Estimates from a network trained on simulations for materials that may not exist (not simulated directly).

When Al₁₄HfIn₂Mg₇Zn₈ (Amm2, No. 38) is calculated with ML-r²SCAN, the longitudinal acoustic velocity is 5.1 km s⁻¹. We ran ML-r²SCAN on LuO₂₄Sc₁₅ (C2, No. 5) and found that its longitudinal acoustic velocity is 8.2 km s⁻¹. We ran ML-r²SCAN on Co₁₆GaHf₃₂Ni₇Zn₈ (R3̄m, No. 166) and found that its longitudinal acoustic velocity is 4.4 km s⁻¹. When Ga₈HoIrMg₂Rh₂ (Immm, No. 71) is calculated with ML-r²SCAN, the longitudinal acoustic velocity is 4.7 km s⁻¹. We ran ML-r²SCAN on B₂NbNi₁₇Si₆ (R3̄m, No. 166) and found that its longitudinal acoustic velocity is 6.6 km s⁻¹. We ran ML-r²SCAN on AuCo₂Fe₃Hf₂Y (Cmc2₁, No. 36) and found that its longitudinal acoustic velocity is 4.4 km s⁻¹. We ran ML-r²SCAN on AlGe (P4/nmm, No. 129) and found that its longitudinal acoustic velocity is 5.2 km s⁻¹. When AsFe₄Rh₂Ru₂W₉ (Pmma, No. 51) is calculated with ML-r²SCAN, the longitudinal acoustic velocity is 5.2 km s⁻¹.